Values estimated by a neural network for possibly hypothetical materials

[ML-r2SCAN meta-GGA] Li₆Mg₅Ru₅ in C2/m, #12, (102̄) face: electron work function = 3.15 eV
[ML-r2SCAN meta-GGA] TbBa2B2 in C2/c, (11-1) surface: electron work function = 2.42 eV
[ML-r2SCAN meta-GGA] MgMn₄P₂ in Cmmm, #65, (201) face: electron work function = 4.04 eV
[ML-r2SCAN meta-GGA] SrSn3Ga2 in P6/mmm, (11-22) surface: electron work function = 3.84 eV